Neural-network predictions for known or invented materials.

Q: What does ML-r2SCAN+rVV10 give for amorphous 68BaO–32TiO2 (mol%) (remark: a learned potential made the glass)?
A: The density is 5.01 g cm⁻³.

Q: What does ML-r2SCAN+rVV10 give for amorphous 87SiO2–9.6B2O3–3.4Al2O3 (mol%) (remark: a learned potential made the glass)?
A: The density is 2.16 g cm⁻³.

Q: What does ML-r2SCAN+rVV10 give for amorphous Zr9Se91 (remark: a learned potential made the glass)?
A: The density is 4.33 g cm⁻³.

Q: What does ML-r²SCAN give for amorphous W51Hf43Ni6 (remark: a learned potential made the glass)?
A: The density is 15.70 g cm⁻³.

Q: What does ML-r2SCAN+rVV10 give for amorphous Fe oxynitride with 25% N (remark: a learned potential made the glass)?
A: The density is 5.30 g cm⁻³.

Q: What does ML-r2SCAN+rVV10 give for amorphous Cr36Se64 (remark: a learned potential made the glass)?
A: The density is 4.97 g cm⁻³.

Task: estimate the ML-r2SCAN+rVV10 result for amorphous 43Al2O3–34.7SiO2–12.4B2O3–9.9P2O5 (mol%) (remark: a learned potential made the glass).
Answer: density 2.56 g cm⁻³

Q: What does ML-r2SCAN+rVV10 give for amorphous Si0.74Sr0.26O0.925N0.543 (remark: a learned potential made the glass)?
A: The density is 3.21 g cm⁻³.

Q: What does ML-r2SCAN+rVV10 give for amorphous 56TiO2–44HfO2 (mol%) (remark: a learned potential made the glass)?
A: The density is 6.51 g cm⁻³.

Q: What does ML-r2SCAN+rVV10 give for amorphous 67.4SnO2–25.7ZnO–7Ga2O3 (mol%) (remark: a learned potential made the glass)?
A: The density is 6.29 g cm⁻³.

Task: estimate the ML-r2SCAN+rVV10 result for amorphous 47.9Bi2O3–23.1Lu2O3–29.1WO3 (mol%) (remark: a learned potential made the glass).
Answer: density 8.29 g cm⁻³

Q: What does ML-r2SCAN+rVV10 give for amorphous Al36B35Te29 (remark: a learned potential made the glass)?
A: The density is 4.19 g cm⁻³.

Q: What does ML-r2SCAN+rVV10 give for amorphous Sb5Te70Se25 (remark: a learned potential made the glass)?
A: The density is 5.51 g cm⁻³.

Task: estimate the ML-r2SCAN+rVV10 result for amorphous Si29Ge23Te48 (remark: a learned potential made the glass).
Answer: density 4.63 g cm⁻³

Q: What does ML-r2SCAN+rVV10 give for amorphous Zr57Ta26Ti17 oxide (remark: a learned potential made the glass)?
A: The density is 6.02 g cm⁻³.

Task: estimate the ML-r2SCAN+rVV10 result for amorphous Si78P16Ba6 oxide (remark: a learned potential made the glass).
Answer: density 2.49 g cm⁻³

Q: What does ML-r2SCAN+rVV10 give for amorphous 72.6ZrO2–27.4Y2O3 (mol%) (remark: a learned potential made the glass)?
A: The density is 5.38 g cm⁻³.

Q: What does ML-r2SCAN+rVV10 give for amorphous 35Al2O3–31.7Bi2O3–33.3HfO2 (mol%) (remark: a learned potential made the glass)?
A: The density is 7.07 g cm⁻³.

Q: What does ML-r2SCAN+rVV10 give for amorphous Sn30Ta38Se27In5 (remark: a learned potential made the glass)?
A: The density is 9.50 g cm⁻³.

Q: What does ML-r2SCAN+rVV10 give for amorphous B54Zn23Mg23 oxide (remark: a learned potential made the glass)?
A: The density is 3.10 g cm⁻³.

Q: What does ML-r2SCAN+rVV10 give for amorphous Si0.64Ge0.36O1.854N0.098 (remark: a learned potential made the glass)?
A: The density is 2.81 g cm⁻³.

Q: What does ML-r²SCAN give for amorphous Mo66Al23B11 (remark: a learned potential made the glass)?
A: The density is 7.99 g cm⁻³.

Q: What does ML-r2SCAN+rVV10 give for amorphous Na51Ti49 oxide (remark: a learned potential made the glass)?
A: The density is 3.25 g cm⁻³.

Task: estimate the ML-r2SCAN+rVV10 result for amorphous As8Te92 (remark: a learned potential made the glass).
Answer: density 5.70 g cm⁻³

Task: estimate the ML-r2SCAN+rVV10 result for amorphous Sb15Ge16Se33Te36 (remark: a learned potential made the glass).
Answer: density 5.12 g cm⁻³

Q: What does ML-r2SCAN+rVV10 give for amorphous 80.2Nb2O5–19.8ZrO2 (mol%) (remark: a learned potential made the glass)?
A: The density is 4.29 g cm⁻³.

Task: estimate the ML-r2SCAN+rVV10 result for amorphous Ge14S68Se18 (remark: a learned potential made the glass).
Answer: density 2.70 g cm⁻³

Q: What does ML-r2SCAN+rVV10 give for amorphous Ni46Bi38Nb16 oxide (remark: a learned potential made the glass)?
A: The density is 7.14 g cm⁻³.

Q: What does ML-r2SCAN+rVV10 give for amorphous Al77Si15H8 oxynitride with 34% N (remark: a learned potential made the glass)?
A: The density is 3.06 g cm⁻³.

Task: estimate the ML-r2SCAN+rVV10 result for amorphous Ca89Hf11 oxide (remark: a learned potential made the glass).
Answer: density 3.64 g cm⁻³

Task: estimate the ML-r2SCAN+rVV10 result for amorphous Si0.67Al0.33O0.363N0.981 (remark: a learned potential made the glass).
Answer: density 3.00 g cm⁻³

Q: What does ML-r2SCAN+rVV10 give for amorphous As66Ga34 oxide (remark: a learned potential made the glass)?
A: The density is 4.21 g cm⁻³.